La3CuSnSe7(10-11) surface in P63 / ML-r2SCAN / surface energy σ: 0.6 J m⁻²
AlAs2 in Pnnm / ML-r2SCAN / optical permittivity ε_opt: 11
Ca4PCl5 in C2/m / ML-r²SCAN+rVV10 / estimated band gap: 2.2 eV
amorphous Si0.52Al0.4Sr0.08O1.72 / ML-r2SCAN (remark: a learned potential made the glass) / energy of formation: -3.0 eV/atom
ZnIBr in Cmc21 / ML-HSE06 / estimated band gap: 4.0 eV
C18H26K2N2O4S4 in P-1 / ML-r²SCAN and r²SCAN+rVV10 / optical permittivity ε_opt: 2.9
CrScTaBr4 in Cm, T = 300 K / ML-r2SCAN / monoisotopic lattice thermal conductivity: 2.5 W m⁻¹ K⁻¹
SrLa2WO7 in P21/c, point defect V_O^{×}, O-rich chemical potentials / ML-r2SCAN / E_form: 5.7 eV
Ti4Ca2O in Fd-3m / ML-r2SCAN / formation enthalpy: -0.7 eV/atom
InScGeS4 in P21/m / ML-r²SCAN+rVV10 / hole effective mass mp*: 0.8 m₀
β-Al0.75In0.5Ga0.75O3/β-In0.5Al1.5O3 heterojunction on β-AlIn0.5Ga0.5O3(010) / an ML model of a dielectric-dependent hybrid + spin-orbit coupling (remark: this method failed a lab check) / conduction band offset (β-Al1.5In0.5O3 relative to β-Al0.75In0.5Ga0.75O3): 0.8 eV
SrHfO3/Ba0.5Sr0.5Zr0.75Sn0.25O3 heterojunction on La0.5Y0.5Ga0.25Sc0.75O3(001) / an ML model of a dielectric-dependent hybrid + spin-orbit coupling (remark: this method failed a lab check) / conduction band offset (Ba0.5Sr0.5Zr0.75Sn0.25O3 relative to SrHfO3): -0.4 eV